Machine-learning estimates, not calculations

ML-predicted r²SCAN+rVV10 gives the hexagonal MoTe₂ (0001)/zinc-blende ZnTe (110) interface a work of separation of 0.23 J/m².
ML-predicted r²SCAN+rVV10 gives the fcc Cu (111)/trigonal CaMg₂Sb₂ (101̄1) interface (remark: this method failed a lab check: work of separation) a work of separation of 1.35 J/m².
ML-predicted r²SCAN+rVV10 gives P6/mmm YSi2(10-10) on Fm-3m Ag(111) a work of separation of 1.76 J/m².
ML-predicted r²SCAN+rVV10 predicts that the monoclinic Pd₇Se₂ (100)/hexagonal ZnO (101̄0) interface (remark: this method failed a lab check: work of separation) has a work of separation of 1.38 J/m².
ML-predicted r²SCAN+rVV10 gives the lorándite TlAsS₂ (001)/cubic GaN (110) interface a work of separation of 0.68 J/m².
ML-predicted r²SCAN+rVV10 predicts that the cubic Nb₃Ge (100)/cubic TbHg (100) interface has a work of separation of 3.26 J/m².
ML-predicted r²SCAN+rVV10 gives the monoclinic CoGe (001)/palmierite-type Sr₃V₂O₈ (011̄2) interface (remark: this method failed a lab check: work of separation) a work of separation of 1.48 J/m².
ML-predicted r²SCAN+rVV10 predicts that the cubic HfN (100)/CrB-type NiB (111) interface has a work of separation of 2.8 J/m².
ML-predicted r²SCAN+rVV10 predicts that the β′-TaRu (110)/cubic TiN (100) interface has a work of separation of 3.06 J/m².
ML-predicted r²SCAN+rVV10 gives the hexagonal TaSi₂ (101̄0)/cubic K₂Se (110) interface (remark: this method failed a lab check: work of separation) a work of separation of 1.08 J/m².
ML-predicted r²SCAN+rVV10 gives the cubic YB₆ (111)/hexagonal MoC (112̄0) interface a work of separation of 3.36 J/m².
ML-predicted r²SCAN+rVV10 gives Pnma SrNbO3(010) on Pa-3 PtP2(100) (remark: this method failed a lab check: work of separation) a work of separation of 2.25 J/m².